NiAl(110) on Sr-ended SrZrO3(010) (orthorhombic perovskite structure) by ML-r2SCAN+rVV10 with HSE06 band edges -> Schottky barrier to the conduction band 1.48 eV
Sb(0001) on top of AlF₃(101̄0) by ML-r2SCAN+rVV10 with HSE06 band edges -> Schottky barrier to the conduction band 2.19 eV
Sn(100) on top of SnO2-terminated BaSnO₃(001) by ML-r2SCAN+rVV10 with HSE06 band edges -> Schottky barrier to the conduction band -0.23 eV
Al(111) on top of SrMoO₄(001) by ML-r2SCAN+rVV10 with HSE06 band edges -> Schottky barrier to the conduction band 0.58 eV
Ir(111) on top of LaInO₃(100) by ML-r2SCAN+rVV10 with HSE06 band edges -> Schottky barrier to the conduction band 1.94 eV
W(110) on top of SnO₂(110) by ML-r2SCAN+rVV10 with HSE06 band edges -> Schottky barrier to the conduction band -0.35 eV
Pb(111) on top of MgO(001) by ML-r2SCAN+rVV10 with HSE06 band edges -> Schottky barrier to the conduction band 3.71 eV
RuAl(110) on SrF2(110) (fluorite structure) by ML-r2SCAN+rVV10 with HSE06 band edges -> Schottky barrier to the conduction band 3.51 eV
Al₃Sc(111) on top of CaWO₄(001) by ML-r2SCAN+rVV10 with HSE06 band edges -> Schottky barrier to the conduction band 0.89 eV
Ta(110) on CeO2(111) (fluorite structure) by ML-r2SCAN+rVV10 with HSE06 band edges -> Schottky barrier to the conduction band 0.65 eV
TiAl(101) on ScPO4(100) (zircon structure) by ML-r2SCAN+rVV10 with HSE06 band edges -> Schottky barrier to the conduction band 1.76 eV
Bi(0001) on top of LaOCl(001) by ML-r2SCAN+rVV10 with HSE06 band edges -> Schottky barrier to the conduction band 1.81 eV
K(110) on top of GaN(112̄0) by ML-r2SCAN+rVV10 with HSE06 band edges -> Schottky barrier to the conduction band 0.61 eV
Cu(111) on SrO(110) (rock salt structure) by ML-r2SCAN+rVV10 with HSE06 band edges -> Schottky barrier to the conduction band 1.86 eV
Cu(111) on Y2SiO5(001) (X2 oxyorthosilicate structure) by ML-r2SCAN+rVV10 with HSE06 band edges -> Schottky barrier to the conduction band 3.39 eV
RuAl(110) on top of Mg-terminated KMgF₃(001) by ML-r2SCAN+rVV10 with HSE06 band edges -> Schottky barrier to the conduction band 4.43 eV